Estimated by a model fitted to DFT

| compound | functional | remark | separation work [J m⁻²] |
|---|---|---|---|
| hexagonal carbon(0001)/rhombohedral Sb<sub>2</sub>TeSe<sub>2</sub>(0001) interface | ML-estimated r2SCAN+rVV10 | this method failed a lab check: work of separation | 0.32 |
| tetragonal niobium arsenide (103)/trigonal silicon ditelluride (10-10) interface | ML-estimated r2SCAN+rVV10 | - | 0.92 |
| tetragonal zinc fluoride (100)/monoclinic zinc tungstate (010) interface | ML-estimated r2SCAN+rVV10 | - | 0.7 |
| tetragonal dititanium nitride (110)/tetragonal lanthanum oxyfluoride (101) interface | ML-estimated r2SCAN+rVV10 | this method failed a lab check: work of separation | 1.67 |
| cubic LaZn(110)/tetragonal titanium trialuminide (001) interface | ML-estimated r2SCAN+rVV10 | - | 2.58 |
| cubic ScPt(111)/rhombohedral gallium fluoride (0001) interface | ML-estimated r2SCAN+rVV10 | this method failed a lab check: work of separation | 3.12 |
| Fm-3m PbS(110) on P4/nmm NdOBr(001) | ML-estimated r2SCAN+rVV10 | - | 0.32 |
| cubic CoGa(110)/β-Ta<sub>2</sub>N(10-10) interface | ML-estimated r2SCAN+rVV10 | - | 3.42 |
| monoclinic zirconium tritelluride (001)/cubic LaMg(100) interface | ML-estimated r2SCAN+rVV10 | - | 1.98 |
| cubic scandium trialuminide (110)/tetragonal niobium arsenide (103) interface | ML-estimated r2SCAN+rVV10 | - | 2.16 |
| Cmcm ScSi(010) on P63mc MoN(10-11) | ML-estimated r2SCAN+rVV10 | - | 2.69 |
| cubic calcium oxide (100)/monoclinic scandium niobate (11-1) interface | ML-estimated r2SCAN+rVV10 | - | 0.85 |